# Predictions of a model fitted to DFT for known or invented materials (not simulated directly)

crystal, space group, case, method, formation enthalpy [eV]
triclinic Sn6O11, P-1, "neutral v_O center, O-rich regime", ML-r²SCAN+U, 3.61
monoclinic LaRuGeSi, P21/m, "neutral v_La center, La-rich regime", ML-r²SCAN, 4.51
monoclinic SrCaSc2O5, P21/m, "neutral v_O center, O-rich regime", ML-r²SCAN, 6.76
triclinic RhHf24Au47, P1, "neutral v_Au center, Au-rich regime", ML-PBEsol, 0.85